According to ML-r²SCAN, Ta4Ni2N (space group Fd-3m) has a TD derived from the average phonon frequency of 425 K. According to ML-r²SCAN, Sr3CrN3 (space group Cmmm) has a TD derived from the average phonon frequency of 530 K. At the ML-r2SCAN+rVV10 level, CuU(CN)4 (space group Cmcm) shows a TD derived from the average phonon frequency of 1005 K. At the ML-r²SCAN level, Nd4Mn3SnO14 (space group P-1) shows a TD derived from the average phonon frequency of 677 K. According to ML-r2SCAN+rVV10, ordered GeTe0.5S0.5 (space group Pmc21) has a TD derived from the average phonon frequency of 254 K. At the ML-r²SCAN level, Rb2CdPb (space group Cmcm) shows a TD derived from the average phonon frequency of 125 K. At the ML-r²SCAN level, InGaO3 (space group R-3) shows a TD derived from the average phonon frequency of 679 K. According to ML-r2SCAN+rVV10, Sc3Zn3CdH3S7 (space group P21) has a TD derived from the average phonon frequency of 668 K. According to ML-r²SCAN, SrMgO2 (space group Pnma) has a TD derived from the average phonon frequency of 607 K. At the ML-r2SCAN+rVV10 level, NaBaYBr6 (space group P3m1) shows a TD derived from the average phonon frequency of 197 K. According to ML-r²SCAN, AlVO4 (space group I41/a) has a TD derived from the average phonon frequency of 872 K. According to ML-r2SCAN+rVV10, YAsTe (space group Pnma) has a TD derived from the average phonon frequency of 258 K. At the ML-r²SCAN level, wurtzite-stannite Ag2ZnGeS4 shows a TD derived from the average phonon frequency of 364 K. According to ML-r²SCAN, Rb2PdF4 (space group C2/m) has a TD derived from the average phonon frequency of 383 K. At the ML-r²SCAN level, ScAgBi (space group F-43m) shows a TD derived from the average phonon frequency of 210 K. According to ML-r2SCAN+rVV10, KScSe2 (space group R-3m) has a TD derived from the average phonon frequency of 285 K.